Compound, Functional, Result
InAs0.5625P0.4375/In0.5625Al0.1875Ga0.25As on InP(001), ML-HSE06 with spin–orbit coupling, estimated energy gap of In0.5625Al0.1875Ga0.25As 0.88 eV
"junction between Zn0.75Mg0.25Se and Ge0.96875Sn0.03125, (110) orientation, at the in-plane lattice constant of Ge0.875Sn0.125", ML-HSE06 with spin–orbit coupling, estimated energy gap of Ge0.96875Sn0.03125 0.402 eV
"junction between In0.3125Al0.6875As and In0.9375Al0.0625P, (001) orientation, at the in-plane lattice constant of In0.25Ga0.75As", ML-HSE06 with spin–orbit coupling, estimated energy gap of In0.9375Al0.0625P 1.55 eV
"junction between Al0.5Ga0.5As and GaAs0.1875Sb0.8125, (001) orientation, at the in-plane lattice constant of In0.125Ga0.875As", ML-HSE06 with spin–orbit coupling, estimated energy gap of GaAs0.1875Sb0.8125 0.621 eV
In0.6875Al0.3125As0.1875P0.8125/In0.4375Ga0.5625As on In0.3125Ga0.6875As(001), ML-HSE06 with spin–orbit coupling, estimated energy gap of In0.4375Ga0.5625As 0.74 eV
InP/AlAs on GaAs0.625Sb0.375(001), ML-HSE06 with spin–orbit coupling, estimated energy gap of AlAs 1.74 eV
"junction between InAs0.125P0.875 and Hg0.125Zn0.1875Mg0.6875Se, (001) orientation, at the in-plane lattice constant of InP", ML-HSE06 with spin–orbit coupling, estimated energy gap of Hg0.125Zn0.1875Mg0.6875Se 2.48 eV
"junction between In0.125Al0.6875Ga0.1875P and Al0.375Ga0.625Sb, (001) orientation, at the in-plane lattice constant of GaAs", ML-HSE06 with spin–orbit coupling, estimated energy gap of Al0.375Ga0.625Sb 0.66 eV
"junction between Cd0.1875Mg0.8125S and aluminum arsenide, (001) orientation, at the in-plane lattice constant of GaAs", ML-HSE06 with spin–orbit coupling, estimated energy gap of AlAs 2.00 eV
"junction between MgS0.3125Se0.6875 and In0.0625Ga0.9375Sb, (001) orientation, at the in-plane lattice constant of InP", ML-HSE06 with spin–orbit coupling, estimated energy gap of In0.0625Ga0.9375Sb 0.603 eV
"junction between In0.25Ga0.75As0.1875Sb0.8125 and Hg0.6875Mg0.3125S0.9375Se0.0625, (001) orientation, at the in-plane lattice constant of AlAs0.25Sb0.75", ML-HSE06 with spin–orbit coupling, estimated energy gap of Hg0.6875Mg0.3125S0.9375Se0.0625 1.05 eV
"junction between In0.375Ga0.625As and In0.3125Al0.5625Ga0.125P, (110) orientation, at the in-plane lattice constant of GaAs", ML-HSE06 with spin–orbit coupling, estimated energy gap of In0.3125Al0.5625Ga0.125P 2.18 eV
"junction between Zn0.4375Cd0.5625Se and Cd0.25Mg0.75S0.375Se0.625, (001) orientation, at the in-plane lattice constant of Zn0.625Cd0.375Se", ML-HSE06 with spin–orbit coupling, estimated energy gap of Cd0.25Mg0.75S0.375Se0.625 3.08 eV
"junction between AlAs0.0625Sb0.9375 and In0.0625Al0.9375P0.125Sb0.875, (001) orientation, at the in-plane lattice constant of GaSb", ML-HSE06 with spin–orbit coupling, estimated energy gap of In0.0625Al0.9375P0.125Sb0.875 1.39 eV
"junction between In0.5625Al0.4375As0.4375P0.5625 and Al0.125Ga0.875As0.625Sb0.375, (001) orientation, at the in-plane lattice constant of InP", ML-HSE06 with spin–orbit coupling, estimated energy gap of Al0.125Ga0.875As0.625Sb0.375 0.82 eV
"junction between indium phosphide and In0.5625Ga0.4375As0.9375Sb0.0625, (001) orientation, at the in-plane lattice constant of GaSb", ML-HSE06 with spin–orbit coupling, estimated energy gap of In0.5625Ga0.4375As0.9375Sb0.0625 0.250 eV
Al0.9375Ga0.0625As0.75Sb0.25/Zn0.6875Cd0.3125S0.25Te0.75 on InP(001), ML-HSE06 with spin–orbit coupling, estimated energy gap of Zn0.6875Cd0.3125S0.25Te0.75 1.47 eV
"junction between Zn0.4375Mg0.5625S0.6875Te0.3125 and silicon, (110) orientation, at the in-plane lattice constant of In0.125Ga0.875As", ML-HSE06 with spin–orbit coupling, estimated energy gap of Si 0.85 eV
AlAs/In0.5Al0.5As0.5P0.5 on GaAs(001), ML-HSE06 with spin–orbit coupling, estimated energy gap of In0.5Al0.5As0.5P0.5 1.91 eV
"junction between Al0.3125Ga0.6875As and gallium phosphide, (001) orientation, at the in-plane lattice constant of GaAs", ML-HSE06 with spin–orbit coupling, estimated energy gap of GaP 1.57 eV
Al0.9375Ga0.0625As0.875P0.125/In0.4375Al0.5625As on GaAs0.875Sb0.125(001), ML-HSE06 with spin–orbit coupling, estimated energy gap of In0.4375Al0.5625As 1.65 eV
"junction between CdS0.375Se0.625 and Al0.6875Ga0.3125As0.25Sb0.75, (001) orientation, at the in-plane lattice constant of InSb", ML-HSE06 with spin–orbit coupling, estimated energy gap of Al0.6875Ga0.3125As0.25Sb0.75 0.449 eV
Hg0.3125Zn0.625Cd0.0625S0.625Se0.375/MgS on ZnSe(001), ML-HSE06 with spin–orbit coupling, estimated energy gap of MgS 4.59 eV
In0.125Al0.5Ga0.375As/AlAs0.8125P0.1875 on GaAs(001), ML-HSE06 with spin–orbit coupling, estimated energy gap of AlAs0.8125P0.1875 1.96 eV